crystal & space group & system & method & result \\
\hline
TeSO$_{4}$ & P$\bar{3}$m1 & - & ML-r2SCAN shifted to the HSE06 gap & refractive index at 589 nm for light polarized along c 2.1 \\
La$_{2}$MnIn$_{6}$Sn$_{2}$Ir$_{3}$ & P1 & - & ML-DFT-r2SCAN & real part of the dielectric function at 633 nm 1 \\
InGa$_{3}$Ir$_{4}$Au$_{2}$ & I$\bar{4}$ & - & ML-DFT-r2SCAN & optical reflectivity R at 633 nm 57 % \\
Bi3(O2)(PO4)3 & C2 & at 300 K & ML-DFT-r2SCAN & lattice thermal conductivity κ$_{l}$ in the c direction 0.9 W/mK \\
C$_{10}$H$_{17}$N$_{3}$O$_{6}$ & P$\bar{1}$ & - & ML-r2SCAN with spin–orbit coupling & hole-band spin splitting 0.0 meV \\
PdS$_{6}$Br$_{2}$ & P$\bar{1}$ & - & ML-r2SCAN+rVV10 shifted to the HSE06 gap & refractive index at 589 nm for light polarized along c 2.7 \\
SrBSi3 & I4mm & - & ML-DFT-r2SCAN & real part of the dielectric function at 633 nm 7 \\
Tm$_{6}$Ge$_{2}$OS$_{3}$ & P$\bar{3}$m1 & - & ML-DFT-r2SCAN & ρλ 26 ×10⁻¹⁶ Ω m² \\
Fm-3m Ca(111) on P3221 SiO2(10-10) & - & - & ML-r2SCAN+rVV10 & shortest distance across the interface 2.2 Å \\
MnRhPd$_{14}$ & Amm2 & - & ML-DFT-r2SCAN & transport spin polarisation 25 % \\
P-3m1 TiSe2(0001) on I4/m Ti5Se4(100) & - & - & ML-r2SCAN+rVV10 & work function difference (TiSe$_{2}$ minus Ti$_{5}$Se$_{4}$) 1.9 eV \\
CaNi3Sn & P4mm & - & ML-DFT-r2SCAN & C$_{12}$ 63 GPa \\
SrAgBiS$_{3}$ & P2$_{1}$/m & - & ML-r2SCAN+rVV10 & c-axis electron effective mass 1.4 m0 \\
Sr2AgSb & Amm2 & - & ML-r2SCAN+rVV10 & ρλ 325 ×10⁻¹⁶ Ω m² \\
TiTaAlMg & P6$_{3}$mc & - & ML-DFT-r2SCAN & formation energy per atom including spin-orbit coupling -0.1 eV/atom \\
LaMg22InP2 & C2/m & - & ML-DFT-r2SCAN & imaginary part of the interband dielectric function at 0.75 eV 91 \\
CuOsF$_{6}$ & Fm$\bar{3}$m & - & ML-DFT-r2SCAN & E(next same-spin CB) − E(lowest CB) 0.2 eV \\
Ca$_{4}$Zr$_{3}$(AsS$_{6}$O$_{24}$)(AsO$_{4}$)(SO$_{4}$)$_{5}$ & P1 & - & ML-r2SCANh & magnetic moment per atom 0.00 Bohr magnetons per atom \\
Ba4Os6O18Cl & I23 & - & ML-DFT-r2SCAN & estimated electronic band gap E$_{g}$ with SOC included 0.0 eV \\
Sr$_{4}$Y$_{2}$Cu$_{7}$O$_{15}$ & Cmmm & - & ML-DFT-r2SCAN & T$_{D}$ 460 K \\
eta-Mo$_{3}$Co$_{3}$N & - & - & ML-DFT-r2SCAN & transport spin polarisation 12 % \\
Ga2SbO6 & P42/mnm & - & ML-DFT-r2SCAN & mean sound speed 4.1 km s⁻¹ \\
SiHg$_{2}$Te$_{2}$S$_{2}$ & P2$_{1}$/c & - & ML-r2SCAN+rVV10 shifted to the HSE06 gap & photon energy hν at the 1 per micron onset of direct absorption 1.7 eV \\
CaCdI$_{4}$ & C2/m & - & ML-r2SCAN shifted to the HSE06 gap with spin–orbit coupling & constringence 15 \\